Neither calculated nor measured, every value below is a machine-learned model's estimate of what the named method would find. Some random noise has been added.

Applied to a Hf-for-Be substitution neighboring a Ba-for-Be substitution (Hf_Be–Ba_Be) in bromellite (BeO), surrogate DFT-HSE06 gives the binding energy (positive if they attract) (between neutral defects) as 0.9 eV.
The surrogate DFT-HSE06 value of the binding energy E_b (neutral pair from neutral constituents, energy cost of separating the pair) for a Ni–Mn defect pair (Ni_Ca–Mn_Ca) in Ca1 F2 (Fm3̄m, No. 225) is 1.39 eV.
For reference, the surrogate DFT-HSE06 complex binding energy (energy released on pairing) for neutral pair from neutral constituents for a complex of a S atom occupying an O lattice site and interstitial Au (S_O–Au_i) in MgO is 0.5 eV.
With exchange and correlation described by surrogate DFT-HSE06, the binding energy (positive if they attract) (between neutral defects) for the (Sc_Sn + F_O) complex in tetragonal SnO is 0.45 eV.
If surrogate DFT-HSE06 is used for the complex formed by Ce-site Bi and a native O interstitial in fluorite CeO2, the resulting E_bind (isolated defects minus complex) for neutral pair from neutral constituents is 2.1 eV.
Estimated E_bind for neutral defects (energy cost of separating the pair) for Vac_Al–Fe_Al in θ-aluminium oxide (surrogate DFT-HSE06): 2.1 eV.
Surrogate DFT-HSE06 | a vacancy of Ca next to C on F's site in CaF2 (Fm-3m) | binding energy (positive if they attract) (between neutral defects) | 4.88 eV
The short answer is that the surrogate DFT-HSE06 complex binding energy for neutral defects (positive if bound) for the Pt–B complex (Pt_C–B_i) in diamond (carbon) is 4.0 eV.
The value we adopt for the surrogate DFT-HSE06 binding energy (positive if they attract) (between neutral defects) of Au on Mo's site next to interstitial Cu in 2H-MoS2 (P63/mmc) is 1.31 eV.
Result for Si on Mo's site next to interstitial vanadium in 2H-MoS2 (P63/mmc), surrogate DFT-HSE06 level, binding energy (positive if they attract) (between neutral defects): 2.5 eV.
The surrogate DFT-HSE06 prediction for the pair binding energy (energy released on pairing) for neutral defects of the complex formed by H incorporated on the O sublattice and the O vacancy in zircon (ZrSiO₄) is 1.60 eV.
